Machine-learning estimates, not calculations

surrogate HSE06 gives the $\mathrm{Li_{i}}$-$\mathrm{Be_{Si}}$ associate in 4H-carborundum (#186) a pair binding energy for $\mathrm{Be_{Si}}^{-1}$ + $\mathrm{Li_{i}}^{+1}$ -> ($\mathrm{Be_{Si}}$–$\mathrm{Li_{i}}$)$^{0}$ (positive if bound) of 1.46 eV.

ML-estimated HSE06 predicts that the $\mathrm{Y_{Hf}}$-$\mathrm{Cu_{Hf}}$ associate in hafnium(IV) oxide (#29) has a pair binding energy for $\mathrm{Cu_{Hf}}^{+1}$ + $\mathrm{Y_{Hf}}^{0}$ -> ($\mathrm{Cu_{Hf}}$–$\mathrm{Y_{Hf}}$)$^{+1}$ (positive if bound) of 0.96 eV.

estimated HSE06 gives the $\mathrm{C_{i}}$-$\mathrm{Nb_{Al}}$ associate in theta-aluminum(III) oxide (#12) (remark: shallow levels aren't counted) a transition level ε(+1/0) measured from the VBM of 3.62 eV.